Approximate values: calculated results with some random noise added.

[approximate DFT-HSE06] The binding energy E_b (neutral defects, isolated defects minus complex) for the vacancy–C complex (V_Si–C_Si) in beta-Si3N4 (remark: C_Si–v_Si can rearrange into a lower defect; v_Si can rearrange into a lower defect) is 1.98 eV.
Our approximate DFT-HSE06 estimate of the binding energy E_b (neutral defects, isolated defects minus complex) for the N–H complex (N_i–H_i) in wurtzite GaN is 3.2 eV.
Method: approximate DFT-HSE06; property: binding energy E_b (neutral defects, isolated defects minus complex); structure: the H–Ti complex (H_i–Ti_Hf) in HfSiO4 (I41/amd); value: 3.16 eV.
We report the approximate DFT-HSE06 binding energy E_b (neutral defects, isolated defects minus complex) for the vacancy–F complex (V_In–F_O) in bixbyite In2O3 as about 1.1 eV.
The short answer is that the approximate DFT-HSE06 binding energy E_b (neutral defects, isolated defects minus complex) for the Se–O complex (Se_S–O_S) in molybdenite (MoS2) (P63/mmc) is about -0.25 eV.
We report the approximate DFT-HSE06 binding energy E_b (neutral defects, isolated defects minus complex) for the O–Al complex (O_i–Al_Zn) in InGaZnO4 (P2/m, alloy in an ordered configuration) as about 0.62 eV.
Approximate DFT-HSE06 | the O–S complex (O_i–S_Ge) in diamond-cubic Ge (Fd-3m) | binding energy E_b (neutral defects, isolated defects minus complex) | about 0.36 eV
The approximate DFT-HSE06 prediction for the binding energy E_b (neutral defects, isolated defects minus complex) of the P–vacancy pair (E center) (V_Si–P_Si) in diamond cubic Si is about 1.7 eV.
For the binding energy E_b (neutral defects, isolated defects minus complex) of the H–Sr complex (H_i–Sr_La) in hexagonal La2O3 (P-3m1), approximate DFT-HSE06 yields 4.7 eV.
If approximate DFT-HSE06 is used for the vacancy–In complex (V_O–In_Hf) in monoclinic HfO2, the resulting binding energy E_b (neutral defects, isolated defects minus complex) is 4.31 eV.
Using approximate DFT-HSE06, we find that the binding energy E_b (neutral defects, isolated defects minus complex) for F on O's site next to Mg on Ti's site in rutile TiO2 (P42/mnm) (remark: sensitive to the host's soft mode) is about 2.95 eV.
If approximate DFT-HSE06 is used for the vacancy–N complex (V_Cu–N_O) in cuprite Cu2O (remark: the host may rearrange around v_Cu(0)), the resulting binding energy E_b (neutral defects, isolated defects minus complex) is 0.05 eV.
As for the vacancy–C complex (V_O–C_Al) in corundum (Al2O3) (remark: C_Al–v_O can rearrange into a lower defect), the binding energy E_b (neutral defects, isolated defects minus complex) with approximate DFT-HSE06 comes out at about 2.13 eV.
